Properties predicted by machine learning for materials that may not exist (not simulated directly)

* Be<sub>2</sub>GaPN<sub>4</sub> in Pnma: ML-r2SCAN mean lattice thermal conductivity with one isotope of each element at 300 K by the Boltzmann equation in r2SCAN 54 W/(m K)
* GaAs/SiGe (Ge content 40.625%) heterostructure on a (110) Ge substrate: ML-HSE06 + spin-orbit coupling (remark: this method failed a lab check) hole barrier from the first layer into the second -0.18 eV